# Surrogate-model predictions for known or invented materials (not first-principles results)

ML-r2SCAN+rVV10 shifted to the HSE06 gap run on Rb6RaBr8 (Fm-3m) finished: direct absorption edge (α = 10 μm⁻¹) = 6.28 eV
ML-r2SCAN+rVV10 with HSE06 band edges run on Ga₂GeTe (#122), interstitial H, in the growth limit that most favours this defect (remark: further charges may be stable) finished: E_f(q = +1, E_F = E_VBM) = 1.22 eV